{"formula": "a-Hf₀.₃₆Ti₀.₂₉Zr₀.₁₈Mg₀.₁₇O₁.₆₇N₀.₁₁", "xc": "ML-r2SCAN+rVV10", "remark": "a learned potential made the glass", "formation energy per atom (E_form) [eV per atom]": -3.37}
{"formula": "Y₆CSe₅", "sg": "C2/m", "xc": "ML-DFT-r2SCAN", "bulk modulus B [GPa]": 83}
{"formula": "V₃Fe₈Ir", "sg": "R3m", "xc": "ML-DFT-r2SCAN", "predicted electronic band gap [eV]": 0.00}
{"formula": "Na3Bi2ScS6", "sg": "C2/m", "case": "Co on Sc's site, in the growth that favours it most", "xc": "ML-r2SCAN+rVV10 with HSE06 band edges", "remark": "further charges may be stable", "defect formation energy E^f for a mid-gap Fermi level [eV]": 0.41}